Properties predicted by machine learning for real and hypothetical materials (not calculations).

We ran ML-HSE06 hybrid DFT on Cl substituting for O in monoclinic YTaO4 (yttrium tantalate) (#13) (remark: further charges may be stable) and found that its transition level above valence band (+1/0) is 4.69 eV.
We ran ML-DD-RSH-CAM on Fe substituting for O in monoclinic CaZnSi2O6 (#15) (remark: further charges may be stable) and found that its transition level above valence band (+1/0) is 5.05 eV.